Surrogate-model predictions

hexagonal GaN, Mg on Ga's site next to Ni on Ga's site by surrogate HSE06 => binding energy of the complex formed via Mg_Ga(-1) + Ni_Ga(+1) → Mg_Ga–Ni_Ga(0) 0.56 eV
tetragonal SrTiO3 in I4/mcm, Fe at a site normally held by Ti and one Ta atom in place of a host Sr atom on neighbouring sites by ML-estimated HSE06 => binding energy (Fermi level at the conduction band's bottom) 0.22 eV
corundum (Al2O3), complex of Sr occupying one Al site and the Si_Al substitutional defect at nearest-neighbour separation by ML-estimated HSE06 => binding energy (positive if they attract) (Si_Al(-1) + Sr_Al(-1) → Si_Al–Sr_Al(-2)) 0.08 eV
hexagonal La2O3 in P-3m1, nearest-neighbour configuration of an extra N atom between lattice sites and Na at a site normally held by La by ML-predicted HSE06 (remark: shallow levels aren't counted) => 0/-1 level, VBM-referenced 2.39 eV
rutile GeO2, substitutional B on the Ge site and an interstitial K atom side by side by ML-HSE06 => binding energy (positive if they attract) (B_Ge(-1) + K_i(+1) → B_Ge–K_i(0)) 0.93 eV
ZrN, vacancy-assisted Pt on Zr sites (with V_Zr), rock-salt by surrogate r2SCAN => energy barrier for diffusion (excluding formation) 3.65 eV
fluorite CeO2, Sb in place of one Ce atom next to interstitial Ni by ML-estimated HSE06 (remark: shallow levels aren't counted) => transition level for +2/+1 relative to the VBM 2.3 eV
rutile SnO2, Ti at a Sn site beside a Si atom occupying a Sn site by estimated HSE06 (remark: shallow levels aren't counted) => transition level below conduction band (+2/+1) 2.64 eV
Ga2O3, Pd interstitial in charge state 0, β-phase by surrogate r2SCAN => activation energy for migration 0.33 eV
germanium, interstitial C atom adjacent to the N-on-Ge substitution by estimated HSE06 => fixed-charge binding energy (q = +1) 2.54 eV
zinc-blende ZnS, germanium replacing a zinc atom beside silver at a zinc site by ML-estimated HSE06 => binding energy for E_F pinned at the valence band's top 0.33 eV
zircon, ZrSiO4, silver in place of one silicon atom next to an Y_Si substitution by surrogate HSE06 => association energy for Ag_Si(-2) + Y_Si(-1) → Ag_Si–Y_Si(-3) -0.2 eV
2H-WSe2, interstitial Cu next to interstitial Mn by ML-predicted HSE06 (remark: shallow levels aren't counted) => charge transition level (+3/+2) below the conduction band minimum 1.1 eV
polar orthorhombic HfO2, F on O's site next to Nb on Hf's site by ML-HSE06 => fixed-charge binding energy for F_O(+1) + Nb_Hf(+1) → F_O–Nb_Hf(+2) -0.19 eV
h-BN in P63/mmc, iron interstitial beside gallium substituting for nitrogen by surrogate HSE06 (remark: shallow levels aren't counted) => transition level for -1/-2 relative to the VBM 5.49 eV
Si, mobile interstitial Ga, q = 0, diamond-cubic by ML-HSE06 => migration barrier 1.13 eV
HfSiO4 in I41/amd, nearest-neighbor pair of a Sc atom occupying a Hf site and B substituting for Si by ML-predicted HSE06 (remark: shallow levels aren't counted) => transition level above valence band (0/-1) 1.36 eV
HfZrO4 in Pc, C at a site normally held by Hf paired with Ti substituting for Hf at nearest-neighbour distance, an ordered alloy by ML-predicted HSE06 => binding energy (attraction positive) for C_Hf(+2) + Ti_Hf(0) → C_Hf–Ti_Hf(+2) 0.62 eV
zinc-blende ZnSe in F-43m, complex of the Li_i defect and Mg occupying one Zn site at nearest-neighbour separation by surrogate HSE06 => binding energy (positive if they attract) (Fermi level at the conduction band's bottom) 0.05 eV
zinc-blende InP, In-on-P substitution directly beside the Cl interstitial by ML-HSE06 => energy lowering upon pairing, In_P(-1) + Cl_i(+1) → In_P–Cl_i(0) 0.94 eV
bixbyite Y2O3, Zn_Y-Fe_i pair by surrogate HSE06 => binding energy with the Fermi level at the conduction band's bottom 0.67 eV
monoclinic ZrO2, Y on Zr's site next to interstitial Ni by surrogate HSE06 (remark: shallow levels aren't counted) => depth of the 0/-1 level below the CBM 1.8 eV
MoS2, interstitial Ta atoms carrying total charge +1, bulk 2H by ML-r2SCAN => migration energy 1.49 eV
YF3 in Pnma, +2 state of interstitial Cu, orthorhombic by surrogate HSE06 => hopping barrier for long-range diffusion 1.59 eV
zinc-blende GaAs in F-43m, Ta_Ga-F_i pair by ML-estimated HSE06 => binding energy in the neutral charge state 1.46 eV
MgO in Fm-3m, single Br atom replacing O immediately neighbouring the N-on-O substitution by ML-estimated HSE06 => binding energy (positive if they attract) (Br_O(+1) + N_O(+1) → Br_O–N_O(+2)) 0.26 eV
W in Im-3m, Bi on the W site paired with a W vacancy, bcc by ML-r2SCAN => energy barrier for diffusion (excluding formation) 2.29 eV
quartz (SiO2) in P3221, V_Si-H_i complex by ML-estimated HSE06 (remark: shallow levels aren't counted) => 0/-1 charge-state transition energy above the VBM 3.12 eV
wurtzite AlN in P63mc, carbon on the aluminum site next to substitutional silicon on the aluminum sublattice by estimated HSE06 => binding energy in the neutral charge state 2.62 eV
β-Si3N4, Li on Si's site next to interstitial Na by surrogate HSE06 (remark: shallow levels aren't counted) => location of ε(+1/0) above the valence band edge 0.22 eV
Sc2O3 in Ia-3, Be migration by the interstitial mechanism, bixbyite, charge +2 by ML-predicted HSE06 => diffusion barrier 1.82 eV
AlAs, vanadium hopping between interstitial positions, doubly positive by estimated r2SCAN => migration barrier 1.66 eV